amorphous Y0.9Be0.1O1.45 gate dielectric on 4H-SiC / ML-r²SCAN with hybrid band edges (remark: a learned potential made the glass; this method failed a lab check) / electron barrier 0.06 eV
amorphous Zr0.7B0.3O0.6N0.6 on GaN / ML-r²SCAN with hybrid band edges (remark: a learned potential made the glass; this method failed a lab check) / electron barrier 0.71 eV
amorphous Hf2Y2O7 on monolayer MoTe2 / ML-r²SCAN with hybrid band edges (remark: a learned potential made the glass; this method failed a lab check) / electron barrier 2.47 eV
amorphous Ge0.7Si0.3O1.71N0.19 gate dielectric on GaN / ML-r²SCAN with hybrid band edges (remark: a learned potential made the glass; this method failed a lab check) / electron barrier 1.44 eV
amorphous Sr0.9Al0.1O1.05 on 4H-SiC / ML-r²SCAN with hybrid band edges (remark: a learned potential made the glass; this method failed a lab check) / electron barrier -0.41 eV
amorphous Zn0.9Ta0.1O1.15 on 4H-SiC / ML-r²SCAN with hybrid band edges (remark: a learned potential made the glass; this method failed a lab check) / electron barrier -1.51 eV
amorphous Sc0.5B0.5O0.6N0.6 on 4H-SiC / ML-r²SCAN with hybrid band edges (remark: a learned potential made the glass; this method failed a lab check) / electron barrier 0.85 eV
amorphous La0.8Ti0.2O1.6 gate dielectric on 4H-SiC / ML-r²SCAN with hybrid band edges (remark: a learned potential made the glass; this method failed a lab check) / electron barrier 0.30 eV
amorphous P0.9Be0.1O2.35 gate dielectric on InGaAs2 / ML-r²SCAN with hybrid band edges (remark: a learned potential made the glass; this method failed a lab check) / electron barrier 4.88 eV
amorphous Ta0.5Ti0.5S1.64N0.41 gate dielectric on GaN / ML-r²SCAN with hybrid band edges (remark: a learned potential made the glass; this method failed a lab check) / electron barrier 0.55 eV
amorphous Si0.8Hf0.2Te1.71N0.19 gate dielectric on 3C-SiC / ML-r²SCAN with hybrid band edges (remark: a learned potential made the glass; this method failed a lab check) / electron barrier 1.47 eV
amorphous Al0.9Pr0.1O1.5 on GaAs / ML-r²SCAN with hybrid band edges (remark: a learned potential made the glass; this method failed a lab check; 4f levels left out) / electron barrier 2.27 eV
amorphous Nb0.7Y0.3O2.2 gate dielectric on Ga2AsP / ML-r²SCAN with hybrid band edges (remark: a learned potential made the glass; this method failed a lab check) / electron barrier 0.46 eV
amorphous Zr0.9Ga0.1O1.95 gate dielectric on GaN / ML-r²SCAN with hybrid band edges (remark: a learned potential made the glass; this method failed a lab check) / electron barrier 1.36 eV
amorphous Hf0.5Sc0.5O1.27N0.32 on InAlAs2 / ML-r²SCAN with hybrid band edges (remark: a learned potential made the glass; this method failed a lab check) / electron barrier 1.50 eV
amorphous Ge0.6Zn0.4O1.6 gate dielectric on SiGe / ML-r²SCAN with hybrid band edges (remark: a learned potential made the glass; this method failed a lab check) / electron barrier 0.21 eV
amorphous Ta0.8Zr0.2O2.4 gate dielectric on Ge / ML-r²SCAN with hybrid band edges (remark: a learned potential made the glass; this method failed a lab check) / electron barrier 1.70 eV
amorphous Hf0.7P0.3O2.15 on GaN / ML-r²SCAN with hybrid band edges (remark: a learned potential made the glass; this method failed a lab check) / electron barrier 2.79 eV
amorphous Y0.8Zr0.2O1.6 gate dielectric on SiGe / ML-r²SCAN with hybrid band edges (remark: a learned potential made the glass; this method failed a lab check) / electron barrier 1.97 eV
amorphous ErSmO3 gate dielectric on GaN / ML-r²SCAN with hybrid band edges (remark: a learned potential made the glass; this method failed a lab check; 4f levels left out) / electron barrier 1.27 eV
amorphous Y0.6B0.4O1.29N0.14 on monolayer WS2 / ML-r²SCAN with hybrid band edges (remark: a learned potential made the glass; this method failed a lab check) / electron barrier 2.98 eV
amorphous Sr0.7Ga0.3O1.15 gate dielectric on ML MoS2 / ML-r²SCAN with hybrid band edges (remark: a learned potential made the glass; this method failed a lab check) / electron barrier 3.01 eV
amorphous In2Si2O7 gate dielectric on Si / ML-r²SCAN with hybrid band edges (remark: a learned potential made the glass; this method failed a lab check) / electron barrier -0.06 eV
amorphous HfxSi1−xO2 (x = 0.6) gate dielectric on ML MoS2 / ML-r²SCAN with hybrid band edges (remark: a learned potential made the glass; this method failed a lab check) / electron barrier 2.45 eV